Machine-learning estimates, not calculations

{"formula": "RuAl(110) on Li2SiO3(100) (lithium metasilicate structure)", "xc": "estimated r2SCAN+rVV10", "remark": "this method failed a lab check: a work of adhesion's change between two substrates", "work of separation [J/m²]": 0.67}
{"formula": "Ba₂ZnAs₂(010) covered by Co₂MnSi(110)", "xc": "estimated r2SCAN+rVV10", "remark": "this method failed a lab check: work of separation", "work of separation [J/m²]": 1.19}
{"formula": "BeS(110) covered by GaF₃(01-12)", "xc": "estimated r2SCAN+rVV10", "work of separation [J/m²]": 0.95}
{"formula": "AuBr(001) covered by PdSb₂(100)", "xc": "estimated r2SCAN+rVV10", "remark": "this method failed a lab check: work of separation", "work of separation [J/m²]": 0.31}
{"formula": "Tl₂PtCl₆(110) covered by Ca₃SiO(001)", "xc": "estimated r2SCAN+rVV10", "work of separation [J/m²]": 1.65}
{"formula": "Zr(0001) bonded to MnP-type PtSi(111)", "xc": "estimated r2SCAN+rVV10", "remark": "this method has passed no lab check, and failed one on pairs that react", "work of separation [J/m²]": 4.2}
{"formula": "R-3m SrUO4(01-12) on R-3m NaYS2(0001)", "xc": "estimated r2SCAN+rVV10", "work of separation [J/m²]": 0.71}
{"formula": "cubic C(110) covered by Mo₃Si(110)", "xc": "estimated r2SCAN+rVV10", "remark": "this method failed a lab check: work of separation", "work of separation [J/m²]": 4.96}
{"formula": "hexagonal MoS₂(0001) covered by La₂Si₂O₇(011)", "xc": "estimated r2SCAN+rVV10", "work of separation [J/m²]": 0.32}
{"formula": "LaN(100) covered by NiSb₂(010)", "xc": "estimated r2SCAN+rVV10", "remark": "this method failed a lab check: work of separation", "work of separation [J/m²]": 1.11}
{"formula": "ZnF₂(110) covered by LuPd(110)", "xc": "estimated r2SCAN+rVV10", "remark": "this method failed a lab check: work of separation", "work of separation [J/m²]": 1.73}
{"formula": "Ta₂C(0001) covered by Ti₃O(10-11)", "xc": "estimated r2SCAN+rVV10", "work of separation [J/m²]": 4.3}
{"formula": "Fm-3m Pd(110) on Cmcm ZrSi(010)", "xc": "estimated r2SCAN+rVV10", "work of separation [J/m²]": 3.68}
{"formula": "SrPd₅(0001) covered by Pt₂Ge₃(100)", "xc": "estimated r2SCAN+rVV10", "work of separation [J/m²]": 3.37}
{"formula": "BaZnF₄(010) covered by ZrTe₃(001)", "xc": "estimated r2SCAN+rVV10", "remark": "this method failed a lab check: work of separation", "work of separation [J/m²]": 0.23}
{"formula": "Zr₅Ge₃(10-10) covered by Pt(100)", "xc": "estimated r2SCAN+rVV10", "work of separation [J/m²]": 5.7}
{"formula": "Ca(110) covered by Pd₄S(001)", "xc": "estimated r2SCAN+rVV10", "work of separation [J/m²]": 3.36}
{"formula": "Hf(0001) bonded to spinel-type MgGa₂O₄(001)", "xc": "estimated r2SCAN+rVV10", "remark": "this method failed a lab check: a work of adhesion's change between two substrates", "work of separation [J/m²]": 2.28}
{"formula": "FeF₂(110) covered by BaNbO₃(100)", "xc": "estimated r2SCAN+rVV10", "remark": "this method failed a lab check: work of separation", "work of separation [J/m²]": 1.42}
{"formula": "Li₂CeP₂(0001) covered by TbZn(110)", "xc": "estimated r2SCAN+rVV10", "remark": "this method failed a lab check: work of separation", "work of separation [J/m²]": 1.28}
{"formula": "Ru₅Si₃(110) covered by RhTe(10-11)", "xc": "estimated r2SCAN+rVV10", "work of separation [J/m²]": 2.8}
{"formula": "Im-3m W(100) on P63mc AlN(10-10)", "xc": "estimated r2SCAN+rVV10", "remark": "this method failed a lab check: work of separation", "work of separation [J/m²]": 3.2}
{"formula": "Mo₂C(111) covered by Au(111)", "xc": "estimated r2SCAN+rVV10", "work of separation [J/m²]": 3.15}
{"formula": "HfB₂(10-11) covered by Ti₃Al(10-10)", "xc": "estimated r2SCAN+rVV10", "work of separation [J/m²]": 4.22}
{"formula": "I4/mmm TiGa3(112) on R-3m SrCeN2(10-14)", "xc": "estimated r2SCAN+rVV10", "remark": "this method failed a lab check: work of separation", "work of separation [J/m²]": 1.86}
{"formula": "ZnO(0001)B covered by Ti₃SiC₂(0001)", "xc": "estimated r2SCAN+rVV10", "remark": "this method failed a lab check: work of separation", "work of separation [J/m²]": 4.39}
{"formula": "P213 PdGa(100) on Pbcn MgNb2O6(010)", "xc": "estimated r2SCAN+rVV10", "remark": "this method failed a lab check: work of separation", "work of separation [J/m²]": 1.08}
{"formula": "InTaO₄(11-1) covered by TiSe(10-10)", "xc": "estimated r2SCAN+rVV10", "remark": "this method failed a lab check: work of separation", "work of separation [J/m²]": 1.52}
{"formula": "CuAu(101) bonded to FeB-type ZrSi(111)", "xc": "estimated r2SCAN+rVV10", "remark": "this method has passed no lab check, and failed one on pairs that react", "work of separation [J/m²]": 2.57}
{"formula": "Ag₂BaSnS₄(001) covered by LaVO₄(001)", "xc": "estimated r2SCAN+rVV10", "work of separation [J/m²]": 0.71}
{"formula": "Nb(110) bonded to N-terminated TaN(10−12) (tungsten carbide type)", "xc": "estimated r2SCAN+rVV10", "remark": "this method has passed no lab check, and failed one on pairs that react", "work of separation [J/m²]": 3.85}
{"formula": "Ir(111) bonded to Mo-terminated A15-type Mo₃Si(110)", "xc": "estimated r2SCAN+rVV10", "remark": "this method has passed no lab check, and failed one on pairs that react", "work of separation [J/m²]": 5.2}